Estimated by a model fitted to DFT

Ta2C (01-11) on an YSb (100) substrate by ML-estimated r2SCAN+rVV10 => ideal work of separation (W_sep) 1.9 J/m^2
PaIr3 (111) on a LaInO3 (110) substrate by ML-estimated r2SCAN+rVV10 (remark: this method failed a lab check: work of separation) => ideal work of separation (W_sep) 2.7 J/m^2
I4/mmm MoSi2(110) on P213 PtAl(111) by ML-estimated r2SCAN+rVV10 => ideal work of separation (W_sep) 3.4 J/m^2
TaRu (110) on an AuSn4 (001) substrate by ML-estimated r2SCAN+rVV10 => ideal work of separation (W_sep) 2.6 J/m^2
Pnnm CaBr2(010) on P-3m1 BaMg2P2(10-11) by ML-estimated r2SCAN+rVV10 => ideal work of separation (W_sep) 0.3 J/m^2
Nb5Si3 (101) on a Fe3Al2Si4 (010) substrate by ML-estimated r2SCAN+rVV10 => ideal work of separation (W_sep) 3.6 J/m^2
NiAs (10-10) on a Ca2Nb2O7 (110) substrate by ML-estimated r2SCAN+rVV10 (remark: this method failed a lab check: work of separation) => ideal work of separation (W_sep) 0.5 J/m^2
Ba3SiO5 (001) on a tetragonal HfO2 (001) substrate by ML-estimated r2SCAN+rVV10 => ideal work of separation (W_sep) 1.4 J/m^2
TiAl3 (001) on a Co2MnSi (110) substrate by ML-estimated r2SCAN+rVV10 => ideal work of separation (W_sep) 4.1 J/m^2
Re(0001) on CaO(110) (rock salt structure) by ML-estimated r2SCAN+rVV10 (remark: this method failed a lab check: a work of adhesion's change between two substrates) => separation work 1.6 J/m^2
ZnF2 (100) on an OsSi (100) substrate by ML-estimated r2SCAN+rVV10 => ideal work of separation (W_sep) 1 J/m^2
YNiSb (110) on a Cu2GeSe3 (010) substrate by ML-estimated r2SCAN+rVV10 => ideal work of separation (W_sep) 1.7 J/m^2
Al (111) on a Ca3SnO (100) substrate by ML-estimated r2SCAN+rVV10 (remark: this method failed a lab check: work of separation) => ideal work of separation (W_sep) 1 J/m^2
Fm-3m Co2FeAl(110) on I-42d ZnSiAs2(101) by ML-estimated r2SCAN+rVV10 (remark: this method failed a lab check: work of separation) => ideal work of separation (W_sep) 1.8 J/m^2
Zr5Al3C (10-10) on a ZrSi2 (021) substrate by ML-estimated r2SCAN+rVV10 => ideal work of separation (W_sep) 3 J/m^2
I41/amd HfSiO4(110) on R-3m BaSiF6(11-20) by ML-estimated r2SCAN+rVV10 => ideal work of separation (W_sep) 0.4 J/m^2